A fitted model's guesses for possibly hypothetical materials (not calculations)

a-Si0.54La0.25Bi0.21Ox / ML-r2SCAN with HSE06's shift (remark: a learned potential made the glass; this method failed a lab check) / refractive index n at λ = 633 nm 1.849
Sb13H9CoNO5 [Imma] / ML-r2SCAN+rVV10 shifted to the HSE06 gap / threshold energy for direct absorption of 1 per micrometer 1.49 eV